Estimated by a model fitted to DFT

formula & functional & remark & work of separation W_sep [J/m^2] \\
\hline
Pm-3m YB6(110) on Pm-3m TaIr3(100) & ML-r2SCAN+rVV10 & - & 4.4 \\
ZrTe5(010) (Cmcm) on LaBr3(10-10) (P63/m) & ML-r2SCAN+rVV10 & this method failed a lab check: work of separation & 0.2 \\
YSe(100) (Fm-3m) on BaMoO3(111) (Pm-3m) & ML-r2SCAN+rVV10 & - & 1.4 \\
Hf2S(0001) (P63/mmc) on CaMoO4(101) (I41/a) & ML-r2SCAN+rVV10 & this method failed a lab check: work of separation & 2.3 \\
Ir3Si(001) (I4/mcm) on IrO2(110) (P42/mnm) & ML-r2SCAN+rVV10 & - & 2.7 \\
Imm2 Cu2SnTe3(101) on Fm-3m Cs2TeBr6(111) & ML-r2SCAN+rVV10 & this method failed a lab check: work of separation & 0.3 \\
NbB(010) (Cmcm) on Sc3InN(111) (Pm-3m) & ML-r2SCAN+rVV10 & - & 3.5 \\
Ir2P(110) (Fm-3m) on Au2O3(110) (Fdd2) & ML-r2SCAN+rVV10 & this method failed a lab check: work of separation & 3.4 \\
Pbca PdSe2(001) on Pm-3m Mg3NF3(100) & ML-r2SCAN+rVV10 & - & 0.6 \\
YSi2(10-11) (P6/mmm) on Ca(100) (Fm-3m) & ML-r2SCAN+rVV10 & - & 1.7 \\
NiSb(0001) (P63/mmc) on La2O2S(0001) (P-3m1) & ML-r2SCAN+rVV10 & this method failed a lab check: work of separation & 2.2 \\
CaTe(100) (Fm-3m) on ThS2(100) (Pnma) & ML-r2SCAN+rVV10 & - & 0.4 \\
Im-3m Na(100) on I4/mmm Cs2HgO2(001) & ML-r2SCAN+rVV10 & this method failed a lab check: work of separation & 0.6 \\
Fd-3m MgCu2(110) on P4/mbm Nb3Si2(110) & ML-r2SCAN+rVV10 & - & 3.7 \\
BiGaO3(100) (Pcca) on Ba2ZrS4(001) (I4/mmm) & ML-r2SCAN+rVV10 & - & 1.1 \\
SrSb2O6(10-11) (P-31m) on BaCu4S3(010) (Cmcm) & ML-r2SCAN+rVV10 & - & 0.9 \\